Surrogate-model predictions

compound, system, theory, remark, result
2H-WS2, extra Li atom between lattice sites and Ba substituting for W on neighbouring sites, ML-predicted HSE06, shallow levels aren't counted, +1/0 level relative to the VBM 0.13 eV
"zircon, ZrSiO4", nearest-neighbour configuration of a single P atom replacing Si and the Re-on-Zr substitution, ML-estimated HSE06, -, reaction energy gain for P_Si(-1) + Re_Zr(-1) → P_Si–Re_Zr(-2) 0.7 eV